Note: every value here is a machine-learned estimate of the named method's result; none was calculated or measured. Some random noise has been added.

Within the ML-estimated r2SCAN approximation, the interfacial work of separation (both surfaces relaxed, impurity retained by the one that binds it more strongly) for Ag(111) on Ti5Si3(10-10) (Mn5Si3 structure) with Cl impurities at 9.9e14 cm⁻² trapped beneath the film (remark: not checked against measurements) takes the value 0.4 J/m².
Method: ML-estimated r2SCAN+rVV10; property: relaxed adhesion energy (work per area to split the interface, minimized over which surface keeps the impurity); structure: Ba(110)/TaN-ended ε-Fe2N-type Ta2N(10-11) with 6.3 atoms of F per square nanometre between film and substrate (remark: this method has passed no lab check, and failed one on pairs that react); value: about 1.6 J/m2.
Q: What is the ML-estimated r2SCAN+rVV10 work of adhesion (energy per area to part the interface into relaxed surfaces, leaving the impurity where the energy is lower) for a film of Ag(001) on Ga2O3(100) (β-gallia structure) with 0.56 ML of S at the interface (remark: this method failed a lab check: a work of adhesion's change between two substrates)? A: 0.4 J/m².
ML-estimated r2SCAN predicts the relaxed separation work (lower of the values for leaving the impurity on the film or on the substrate) for Pd(111) in contact with α-cristobalite-type SiO2(101) across an interface containing 8.6 atoms of Cl per square nanometre (remark: not checked against measurements) to be 0.2 J/m2.
ML-estimated r2SCAN+rVV10 relaxed separation work for TiN(001) in contact with TiSi2(111) (C49 structure) across an interface containing 2.9 atoms/nm² of N (remark: this method has passed no lab check, and failed one on pairs that react): 1.4 J/m2.
Modelling Pt(111) on monoclinic tungsten trioxide-type WO3(001) with 2.8 atoms/nm² of H trapped beneath the film (remark: this method failed a lab check: a work of adhesion's change between two substrates) with ML-estimated r2SCAN+rVV10, one finds that the relaxed work of adhesion is 0.6 J/m2.
Property: work of separation (relaxed separated slabs minus the joined interface, per unit area, with the impurity on its preferred side); system: the Al3Sc(111)/B-ended HfB2(0001) (aluminium diboride structure) junction incorporating C at 1/3 monolayer coverage (remark: not checked against measurements); ML-estimated r2SCAN value: 2.83 J/m2.
Using ML-estimated r2SCAN, we find that the relaxed film-substrate work of separation for a layer of Au(111) on a substrate of Pd-ended delafossite-type PdCoO2(0001) with 8.3 O atoms per square nanometre sandwiched between them (remark: not checked against measurements) is 0.6 J/m².
The work of separation obtained with ML-estimated r2SCAN for a layer of La(111) on a substrate of rock salt-type TaC(110) with O at an areal density of 10.7 nm^-2 sandwiched between them (remark: not checked against measurements) is 0.9 J/m2.
Question: For TaB(111) (CrB structure) covered first with an amount of H equivalent to 0.44 ML and then with RuAl(110) (remark: not checked against measurements), what is the relaxed work of separation in ML-estimated r2SCAN? Answer: about 2.80 J/m2.
The relaxed work of separation (cost per unit area of detaching the film, with the impurity on the more favourable face) for the Ag(001)/rutile-type SnO2(110) junction incorporating 4.7 atoms of O per square nanometre (remark: this method failed a lab check: a work of adhesion's change between two substrates), according to ML-estimated r2SCAN+rVV10, is about 1.6 J/m2.
For reference, the ML-estimated r2SCAN+rVV10 relaxed adhesion energy (work per area to split the interface, minimized over which surface keeps the impurity) for CoSi2(111) (fluorite structure) covered first with an amount of Si equivalent to 3/4 ML and then with NiAl(110) (remark: this method has passed no lab check, and failed one on pairs that react) is 2.4 J/m2.
ML-estimated r2SCAN+rVV10 relaxed film-substrate work of separation for the Ca(111)/C-ended tungsten carbide-type WC(0001) interface with 8.4 Cl atoms per square nanometre (remark: this method has passed no lab check, and failed one on pairs that react): 3.76 J/m².
This section concerns the W(110)-on-Ti-ended Ti5Si3(0001) (Mn5Si3 structure) interface carrying 8.4 atoms of C per square nanometre (remark: not checked against measurements), whose relaxed separation work in ML-estimated r2SCAN is 3.9 J/m2.
For a system consisting of the Sn(100)/MnP-type PtSi(111) junction incorporating 12.8 B atoms per square nanometre (remark: not checked against measurements), the ML-estimated r2SCAN work of separation (relaxed separated slabs minus the joined interface, per unit area, with the impurity on its preferred side) is about 0.79 J/m².
What does ML-estimated r2SCAN+rVV10 give for the relaxed interfacial work of separation of W(110)/polar orthorhombic hafnia-type HfO2(210) with 4.4 atoms of Cr per square nanometre between film and substrate (remark: this method failed a lab check: a work of adhesion's change between two substrates)? about 2.3 J/m².
Density functional theory with ML-estimated r2SCAN+rVV10 puts the interfacial work of separation for a film of Au(111) on rock salt-type NbC(110) with Cl at 12.1 atoms per nm² at the interface (remark: this method has passed no lab check, and failed one on pairs that react) at about 1.4 J/m².
